Read every value below as a machine-learned estimate of what the stated method would give, not as a calculation or measurement. Some random noise has been added.

Our ML-r2SCAN estimate of the solute segregation energy (energy with the dopant at its preferred interface site less that with it in the semiconductor) for an interstitial Zr atom at the Si(111) face beneath a layer of HfN (remark: an idealized interface) is -1.2 eV.
Modelling a layer of Cu(111) on a substrate of orthorhombic perovskite-structured LaScO3(100) with F impurities at 1.3e15 cm⁻² sandwiched between them (remark: this method failed a lab check: a work of adhesion's change between two substrates) with ML-r²SCAN+rVV10, one finds that the relaxed work of separation (cost per unit area of detaching the film, with the impurity on the more favourable face) is 1.9 J/m².
ML-r²SCAN+rVV10 predicts the relaxed work of separation (cost per unit area of detaching the film, with the impurity on the more favourable face) for an interface holding an amount of S equivalent to 0.62 ML between RuAl(110) and ZrO2(111) (baddeleyite type) (remark: this method failed a lab check: a work of adhesion's change between two substrates) to be 0.4 J/m².
Estimated pairing energy for neutral pair from neutral constituents (positive if bound) for a vacancy of Ge next to In on Ge's site in zinc-blende SiGe (F-43m, an ordered alloy) (ML-HSE06): 1.56 eV.
The ML-r²SCAN+rVV10 result for the relaxed separation energy per unit area of an overlayer of Ni(111) on Hf-terminated orthorhombic perovskite-structured SrHfO3(010) with N at 0.20 monolayer coverage at the buried interface (remark: this method failed a lab check: a work of adhesion's change between two substrates) is 1.2 J/m².
In the case of a complex of Ti in an interstitial position and Y at the In position (Ti_i–Y_In) in ZB indium phosphide, the association energy (neutral pair from neutral constituents, positive if bound) from ML-HSE06 is 0.50 eV.
ML-HSE06 puts the E_bind for neutral pair from neutral constituents (energy cost of separating the pair) for Bi on O's site next to Cl on O's site in theta-Al2O3 (C2/m) at 1.63 eV.
The ML-r2SCAN value of the best-site segregation energy for the As_Si substitutional defect in the interfacial region of TiAl/SiGe(110) (remark: an idealized interface) is -0.8 eV.
When Au(111) deposited over F impurities at 1.2e15 cm⁻² on pseudobrookite-structured Ta3N5(011) (remark: not checked against measurements) is treated with ML-r2SCAN, the relaxed adhesion energy (work per area to split the interface, minimized over which surface keeps the impurity) is 0.3 J/m².
The relaxed interfacial work of separation that ML-r²SCAN+rVV10 assigns to B-type pentoxide-structured Ta2O5(100) coated with Ta(110), with a sheet density of 1.0e15 F atoms per cm² at the boundary (remark: this method failed a lab check: a work of adhesion's change between two substrates) is about 0.7 J/m².
For the Na_{Sr}–C_{i} pair in tetragonal strontium titanium oxide, the association energy for neutral defects (> 0 is attractive) expected from ML-HSE06 is 1.8 eV.
ML-r2SCAN puts the relaxed film-substrate work of separation for the Cu(111)/anti-CdI2-structured Ta2C(01-12) junction incorporating 0.58 ML of Zr (remark: not checked against measurements) at 3.4 J/m².
Based on ML-r²SCAN+rVV10, the relaxed work of adhesion for tugarinovite-structured MoO2(100) coated with Ru(0001), with C at a coverage of 1/4 ML at the boundary (remark: this method has passed no lab check, and failed one on pairs that react) is estimated at 1.6 J/m².
